Surrogate-model predictions

| Formula | Space group | Case | Method | Energy barrier for diffusion (excluding formation) [eV] |
|---|---|---|---|---|
| SiC | P63mc | Ni_int in the +2 charge state, 4H | estimated r2SCAN | 2.22 |